Values estimated by a neural network for real and hypothetical materials

* rhombohedral LaCo₃Ge₃Sb₂Pd₁₀ (R3m): ML-r²SCAN plasma frequency 2.67 eV
* Sc5CuPb3 (P63/mcm): ML-r²SCAN, from the Fermi surface mean plasma frequency 2.29 eV
* orthorhombic Ir₈Ni₃CrCa₃ (Immm): ML-r²SCAN plasma frequency 3.32 eV
* cubic AlAgCrBe (F-43m): ML-r²SCAN plasma frequency 4.77 eV
* monoclinic IrFeLa (C2/m): ML-r²SCAN plasma frequency 2.43 eV
* cubic Au₂Ca (Fd-3m): ML-r²SCAN plasma frequency 5.38 eV
* tetragonal RuCa₂Sb₄Ge₃ (P-4m2): ML-r²SCAN plasma frequency 3.76 eV
* tetragonal Zn₂HfCa (P4/mmm): ML-r²SCAN plasma frequency 3.95 eV
* trigonal RhZnVTiTaHf (P3m1): ML-r²SCAN plasma frequency 2.29 eV
* tetragonal ordered ThFe₂Si₀.₄Ge₀.₆C (I4/mmm): ML-r²SCAN plasma frequency 1.63 eV
* monoclinic Ru₁₁Sn₂V₉Nb₃ (C2/m): ML-r²SCAN plasma frequency 2.74 eV
* tetragonal SnMg₂La (P4/mmm): ML-r²SCAN plasma frequency 4.53 eV